Predictions of a model fitted to DFT for known or invented materials

When Ba2PtAu2 (space group C2/m) is calculated with ML-r²SCAN, the fraction of daylight transmitted by a 10-nm-thick film is 40.1 %. When Sr2Co3CuGa4 (space group P-4m2) is calculated with ML-r²SCAN, the interband ε2 at 0.5 eV is 66. When Y6NiTe5 (space group C2/m) is calculated with ML-r²SCAN+rVV10, the spectral width of the hyperbolic regime is 0.000 eV. We ran ML-HSE06 on Ba3RaSb2O9 (space group P-1) and found that its electronic polarisability is 27.5 Å³ per formula unit. When Dy2AsSe (space group Pmmn) is calculated with ML-r²SCAN+rVV10, the DOS at EF with SOC is 0.287 per eV per atom. When ZnYAuSe3 (space group Cmcm) is calculated with ML-r²SCAN with spin–orbit coupling, the conduction-band spin-splitting coefficient α is 0.0000 eV Å. When V4OTa3 (space group Pm-3m) is calculated with ML-r²SCAN, the volume-specific absorption cross-section σ_abs/V of a small sphere in H₂O (400–700 nm) is 11.7 μm²/μm³. We ran ML-r²SCAN on Ti5NbGa2 (space group I4/mmm) and found that its lightness (L*) is 78.6.